Calculated results with some random noise added

{"compound": "3C-SiC", "space_group": "F-43m", "system": "Al_Si-V_Si pair", "method": "approximate HSE06", "remark": "Al_Si–v_Si(-1) can rearrange into a lower defect; Al_Si–v_Si can rearrange into a lower defect", "transition level above valence band (-1/-2) [eV]": 1.76}
{"compound": "monoclinic HfO2", "system": "single C atom replacing O next to substitutional W on the Hf site", "method": "approximate HSE06", "remark": "the host may rearrange around C_O–W_Hf(+8); C_O–W_Hf(+8) may not be converged; the host may rearrange around C_O–W_Hf(+7); C_O–W_Hf(+7) may not be converged; C_O–W_Hf can rearrange into a lower defect", "transition level above valence band (+8/+7) [eV]": 1.3}